# Machine-learning estimates (not calculations)

Compound, Symmetry, System, Functional, Remark, Predicted E_gap at the surface [eV]
CsFrS(1 0 1) slab, Pnma, -, ML-r²SCAN+rVV10, -, 1.61
Ca3CdO12Ti3Zr(1 0 -1) slab, P2, -, ML-r²SCAN, -, 2.86
AgCu2Se4Ta(1 0 0) slab, P-42m, -, ML-r²SCAN+rVV10, -, 1.52
Nb2O5Sc(1 0 0) slab, Pbam, -, ML-r²SCAN+U, -, 0.27
AsP3Si(10-14) slab, R-3, -, ML-r²SCAN+rVV10, -, 0.39
LuMoO4, P2/c, (001) surface, ML-r²SCAN+U, -, 0.94
Ca6Tl2Zn3Ge2S13, P-1, (100) surface, ML-r²SCAN+rVV10, -, 2.04
NbO4Pr(0 1 0) slab, Cmc2_1, -, ML-r²SCAN, 4f levels left out, 3.48